Machine-learning estimates, not calculations

With estimated r2SCAN+rVV10, we obtain for tetragonal Pt3Ge(211) grown on B2 TbMg(111) an ideal work of separation of 3.99 J m⁻².